Approximate values: calculated results with some random noise added.

Next is a pair made of a B dopant on a Be site and a Li dopant on a Be site (B_{Be}–Li_{Be}) in wurtzite BeO (No. 186) (remark: some electrons of B_Be–Li_Be(-4) may be the host's own; B_Be–Li_Be(-4) may not be converged), where approximate PBE0 puts the binding energy (positive if they attract) (B_Be(-3) + Li_Be(-1) → B_Be–Li_Be(-4)) at about -1.3 eV.
In this work, the binding energy (positive if they attract) (Sn_Ge(0) + v_Ge(0) → Sn_Ge–v_Ge(0)) for Sn on Ge's site next to a vacancy of Ge in zinc-blende SiGe (F-43m, an ordered alloy) (remark: Sn_Ge–v_Ge(0) can rearrange into a lower defect; Sn_Ge(0) can rearrange into a lower defect; v_Ge(0) can rearrange into a lower defect) at the approximate HSE06 level is 0.02 eV.
Evaluating the binding energy (positive if they attract) (Ca_Zr(0) + Y_Zr(-1) → Ca_Zr–Y_Zr(-1)) for a pair made of a Ca dopant on a Zr site and an Y dopant on a Zr site (Ca_{Zr}–Y_{Zr}) in baddeleyite (O₂Zr) (remark: the host may rearrange around Ca_Zr–Y_Zr(-1); the host may rearrange around Ca_Zr(0)) with approximate HSE06 gives 0.43 eV.
Q: What is the approximate PBE0 binding energy (positive if they attract) (Ga_Zn(+1) + v_O(+2) → Ga_Zn–v_O(+3)) for Ga on Zn's site next to a vacancy of O in InGaZnO4 (P2/m, an ordered alloy)? A: -1.26 eV.
